ML-r²SCAN predicts that Ga2LaAl [Cmcm] has an absorptive part of the interband relative permittivity at 1.5 eV of 38.3. ML-r²SCAN gives VCuGe2 [P4/mmm] an absorptive part of the interband relative permittivity at 1.5 eV of 32.3. ML-r²SCAN gives MgPdAgRh [F-43m] an absorptive part of the interband relative permittivity at 1.5 eV of 20.3. ML-r²SCAN gives LaRh [P6_3/mcm] an absorptive part of the interband relative permittivity at 1.5 eV of 22.9. ML-r²SCAN predicts that Hf2AuAs [R-3m] has an absorptive part of the interband relative permittivity at 1.5 eV of 23.2. ML-r²SCAN gives Hf2Zr4Co2As3C [R3m] an absorptive part of the interband relative permittivity at 1.5 eV of 21.7. ML-r²SCAN gives ordered Hf0.25Ti0.75Bi3Pt4 [Pmc2_1] an absorptive part of the interband relative permittivity at 1.5 eV of 34.6. ML-r²SCAN gives Y4Rh3Ga [Pmm2] an absorptive part of the interband relative permittivity at 1.5 eV of 28.5. ML-r²SCAN predicts that Sr2TeMn [P4/mmm] has an absorptive part of the interband relative permittivity at 1.5 eV of 7.7. ML-r²SCAN gives Zr4GaNi2P [P-6m2] an absorptive part of the interband relative permittivity at 1.5 eV of 21.1. ML-r²SCAN gives VRuIr2 [Ama2] an absorptive part of the interband relative permittivity at 1.5 eV of 43.2. ML-r²SCAN predicts that CaCu2Al4 [Pnma] has an absorptive part of the interband relative permittivity at 1.5 eV of 27.1. ML-r²SCAN gives Mg2Co3Si [P6_3/mmc] an absorptive part of the interband relative permittivity at 1.5 eV of 28.8. ML-r²SCAN gives CeB5Ru6 [Immm] an absorptive part of the interband relative permittivity at 1.5 eV of 27.7. ML-r²SCAN predicts that Ca2W2Mg3 [Cmcm] has an absorptive part of the interband relative permittivity at 1.5 eV of 24.6. ML-r²SCAN predicts that NbSn2Ir2RuRh2 [Pmmm] has an absorptive part of the interband relative permittivity at 1.5 eV of 28.7. ML-r²SCAN gives Ti2IrPtCu2Al2 [P-4m2] an absorptive part of the interband relative permittivity at 1.5 eV of 31.6. ML-r²SCAN predicts that YScIr [P-62m] has an absorptive part of the interband relative permittivity at 1.5 eV of 20.4. ML-r²SCAN gives SrY3Co4Se8 [Pbcn] an absorptive part of the interband relative permittivity at 1.5 eV of 6.3. ML-r²SCAN+rVV10 predicts that SrHgSb [C2/m] has an absorptive part of the interband relative permittivity at 1.5 eV of 9.9. ML-r²SCAN gives Hf2GaC [R-3m] an absorptive part of the interband relative permittivity at 1.5 eV of 21.6. ML-r²SCAN gives MgNi2As [Cmcm] an absorptive part of the interband relative permittivity at 1.5 eV of 19.3. ML-r²SCAN predicts that Y2ReC2 [Pnma] has an absorptive part of the interband relative permittivity at 1.5 eV of 14.0. ML-r²SCAN predicts that Ca2Ir5SnB2 [P4/mbm] has an absorptive part of the interband relative permittivity at 1.5 eV of 16.4.